Q: What does ML-r2SCANh give for Sr4ZrRh2O9 (space group P1)?
A: The static εr is 15.0.